Estimated by a model fitted to DFT

1. film of Zn(0001) on BaF2(111): ML-estimated r2SCAN+rVV10 (remark: this method failed a lab check: work of separation) work of separation 0.51 J/m²
2. film of NbRh3(110) on MgSe2(110): ML-estimated r2SCAN+rVV10 (remark: this method failed a lab check: work of separation) work of separation 3.22 J/m²
3. film of Mo(110) on rhombohedral LaAlO3(11-20): ML-estimated r2SCAN+rVV10 (remark: this method failed a lab check: work of separation) work of separation 1.83 J/m²
4. film of Ni3Se2(10-11) on Ti3AlN(100): ML-estimated r2SCAN+rVV10 work of separation 2.63 J/m²
5. film of Ag3AsS4(010) on PrNbO4(22-1): ML-estimated r2SCAN+rVV10 work of separation 0.76 J/m²
6. film of Cs2HgO2(110) on Li2Te(111): ML-estimated r2SCAN+rVV10 work of separation 0.67 J/m²
7. film of fcc Co(100) on TaSi2(0001): ML-estimated r2SCAN+rVV10 work of separation 5.13 J/m²
8. film of Nb6C5(11-1) on TiB2(0001): ML-estimated r2SCAN+rVV10 work of separation 4.72 J/m²
9. film of Au(111) on Hf5Te4(100): ML-estimated r2SCAN+rVV10 work of separation 1.38 J/m²
10. film of Fe4N(111) on Zr(0001): ML-estimated r2SCAN+rVV10 work of separation 4.48 J/m²
11. P21/c Co2Al9(001) on F-43m ScNiSb(110): ML-estimated r2SCAN+rVV10 (remark: this method failed a lab check: work of separation) work of separation 2.35 J/m²
12. R-3m PdCoO2(01-12) on C2/c V2Se9(110): ML-estimated r2SCAN+rVV10 (remark: this method failed a lab check: work of separation) work of separation 0.89 J/m²